Rough figures, taken from calculations and perturbed at random.

Density functional theory with approximate DFT-r2SCAN puts the interface segregation energy E_seg with respect to bulk Si for S_Ge or S_Si at the Si0.75Ge0.25/Si(110) interface (2D concentration of 0.6×10¹⁴ atoms per cm²) (remark: the alloy is an ordered stand-in) at -0.10 eV.
With exchange and correlation described by approximate DFT-HSE06, the charge-state transition level (2+/0) referenced to the VBM for Ge on Y's site next to Zr on Y's site in cubic Y2O3 (Ia-3) is about 3.2 eV.
Our approximate DFT-HSE06 estimate of the E_b (positive if bound) for neutral pair from neutral constituents for the (Zr_Hf + Zr_Hf) complex in monoclinic hafnia (P2_1/c) is -0.58 eV.
For the n-SBH change of C substituting for Si in atomic layer 1 of the interface between amorphous Co0.50Si0.50 and Si (site 3, coordinated by 3 Co and 2 Si, sample 4), approximate r2SCAN (VASP, unrelaxed, k points: 2, spin: False) yields about -0.07 eV.
For the SrZnF4(001)/molybdenum trioxide (100) heterojunction, the valence-band offset (SrZnF4 minus MoO3) expected from approximate r2SCAN+rVV10 with HSE06 band edges is about -0.62 eV.
For reference, the approximate DFT-HSE06 E_b (positive if bound) for neutral pair from neutral constituents for the (Be_Ga + Li_i) complex in gallium(III) arsenide (GaAs) is 1.8 eV.
Property: band line-up shift (Si0.5Ge0.5 minus Ge); system: Sn substituting for Ge or Si at the interface between Si0.5Ge0.5 and the Ge(001) substrate (2D concentration of 1.55×10¹⁴ atoms per cm²) (remark: the alloy is an ordered stand-in); approximate DFT-r2SCAN value: 0.00 eV.
Estimated energy of the highest-lying transition state in which the impurity atom moves for V_Ti-mediated Ta_Ti diffusion in titanium mononitride (TiN) (approximate DFT-r2SCAN): 4.41 eV.
In this work, the conduction-band offset (MgF2 minus Ca3SiO) for P42/mnm MgF2(110) on Pnma Ca3SiO(001) at the approximate r2SCAN+rVV10 with HSE06 band edges level is about 0.62 eV.
When Zn on Ga's site next to Zn on Ga's site in InGaZnO4 (P2/m, an ordered alloy) is treated with approximate DFT-HSE06, the E_b (positive if bound) for E_F at the CBM is about -0.38 eV.
As for the (F_O + Ta_Hf) complex in monoclinic ordered Hf0.5Zr0.5O2 (Pc, atomically ordered alloy), the metastable charge-state transition level (4-/5-) referenced to the VBM with approximate DFT-r2SCAN comes out at about 4.92 eV.
The approximate DFT-HSE06 result for the E_b (positive if bound) for neutral pair from neutral constituents of the (Sb_Si + Te_Si) complex in silicon (Si) is about 0.72 eV.
